La2CaC6 [P21/c]
functional: ML-r²SCAN
r2SCAN electronic dielectric constant: 7.8

BaZrNb2O8 [P-3m1]
functional: ML-r²SCAN
high-frequency dielectric constant: 3.4